Estimates for ideal, clean interfaces

{"compound": "P4/mmm MnAl(201) on top of Pnma Cr₃C₂(100)", "method": "ML-predicted r2SCAN+rVV10", "work of separation [J/m²]": 4.4}
{"compound": "P6₃/mmc Mg(0001) on top of R-3m BaTiF₆(11-20)", "method": "ML-predicted r2SCAN+rVV10", "remark": "this method failed a lab check: work of separation", "work of separation [J/m²]": 0.5}
{"compound": "P-3m1 PtTe₂(0001) on top of P6₃mc CdS(10-10)", "method": "ML-predicted r2SCAN+rVV10", "remark": "this method failed a lab check: work of separation", "work of separation [J/m²]": 0.5}
{"compound": "P2₁/m NbSe₃(001) on top of R-3m CdCN₂(01-12)", "method": "ML-predicted r2SCAN+rVV10", "remark": "this method failed a lab check: work of separation", "work of separation [J/m²]": 0.6}
{"compound": "P6/mmm YSi₂(11-20) on top of Cmcm Y₃Ge₄(001)", "method": "ML-predicted r2SCAN+rVV10", "work of separation [J/m²]": 1.5}
{"compound": "P6₃/mmc Os(0001) on top of R-3m Sr₃P₂O₈(01-12)", "method": "ML-predicted r2SCAN+rVV10", "remark": "this method failed a lab check: work of separation", "work of separation [J/m²]": 0.9}
{"compound": "Pm-3m NbRh₃(110) on top of P6₃/mmc MnBi(10-10)", "method": "ML-predicted r2SCAN+rVV10", "work of separation [J/m²]": 3}
{"compound": "C2/m Pt₃Si(11-1) on top of Fd-3m LaRh₂(111)", "method": "ML-predicted r2SCAN+rVV10", "work of separation [J/m²]": 3.4}
{"compound": "I41/amd Mo2N(100) on Pm-3m BaNbO3(100)", "method": "ML-predicted r2SCAN+rVV10", "work of separation [J/m²]": 3.4}
{"compound": "P-43m Cu3VSe4(100) on F-43m SiC(110)", "method": "ML-predicted r2SCAN+rVV10", "work of separation [J/m²]": 0.9}
{"compound": "Pnma Co₂Si(100) on top of P-6m2 MoP(10-10)", "method": "ML-predicted r2SCAN+rVV10", "work of separation [J/m²]": 4.3}
{"compound": "Fm-3m Cu(110) on top of P-3m1 SnS₂(0001)", "method": "ML-predicted r2SCAN+rVV10", "remark": "this method failed a lab check: work of separation", "work of separation [J/m²]": 1.4}
{"compound": "AgMg(110) in contact with YSi(111)", "method": "ML-predicted r2SCAN+rVV10", "remark": "this method has passed no lab check, and failed one on pairs that react", "work of separation [J/m²]": 1.6}
{"compound": "Fm-3m Ir(110) on top of Fm-3m Cu(111)", "method": "ML-predicted r2SCAN+rVV10", "work of separation [J/m²]": 4.3}
{"compound": "I4/mmm MoSi₂(001) on top of Pnma Cr₃C(001)", "method": "ML-predicted r2SCAN+rVV10", "work of separation [J/m²]": 4.8}
{"compound": "P6₃/mmc Mg(0001) on top of Pm-3m HfIr₃(111)", "method": "ML-predicted r2SCAN+rVV10", "work of separation [J/m²]": 3}
{"compound": "Pb(001) on V2C(110) (ζ-Fe2N structure)", "method": "ML-predicted r2SCAN+rVV10", "remark": "this method has passed no lab check, and failed one on pairs that react", "work of separation [J/m²]": 2.1}
{"compound": "P6₃/mmc Er(0001) on top of Pm-3m Ti₃InN(100)", "method": "ML-predicted r2SCAN+rVV10", "work of separation [J/m²]": 3}
{"compound": "Fm-3m Ac(111) on top of P-6m2 WC(10-10)", "method": "ML-predicted r2SCAN+rVV10", "work of separation [J/m²]": 3.5}
{"compound": "R-3m Ti₅Al₂C₃(0001) on top of Fd-3m YPt₂(110)", "method": "ML-predicted r2SCAN+rVV10", "work of separation [J/m²]": 4.3}
{"compound": "P6₃/mmc Mo₂GaC(0001) on top of Pnma NiSi(001)", "method": "ML-predicted r2SCAN+rVV10", "work of separation [J/m²]": 4.3}
{"compound": "Pm-3m ScPt₃(100) on top of Pnma Sr₃GeO(100)", "method": "ML-predicted r2SCAN+rVV10", "remark": "this method failed a lab check: work of separation", "work of separation [J/m²]": 2.3}
{"compound": "Pbam Y₄C₅(100) on top of I4/mmm TiGa₃(101)", "method": "ML-predicted r2SCAN+rVV10", "work of separation [J/m²]": 1.6}
{"compound": "R3m InSe(0001) on P63/mmc K3Bi(0001)", "method": "ML-predicted r2SCAN+rVV10", "work of separation [J/m²]": 0.3}